| Formula | Space group | Theory | Phonon zero-point energy E_ZP [meV per atom] |
|---|---|---|---|
| cesium hafnium fluoride (CsHfF5) | P21/c | ML-r2SCAN meta-GGA | 45.7 |
| strontium calcium zinc phosphide (SrCaZnP2) | Cmc21 | ML-r²SCAN+rVV10 | 34.2 |
| cobalt thallium oxide (Co3TlO) | F222 | ML-r2SCAN meta-GGA | 38.2 |
| barium cobalt oxide (Ba6Co5O15) | R32 | ML-r²SCAN+U | 58.9 |
| holmium monosilicate | C2/c | ML-r2SCAN meta-GGA | 75 |
| La5Ni2Bi | I4/mcm | ML-r2SCAN meta-GGA | 14.7 |
| BaNiF4 | P4/nmm | ML-r²SCAN+rVV10 | 44.0 |
| RbHoH2AsO4F3 | C2/c | ML-r2SCAN meta-GGA | 101 |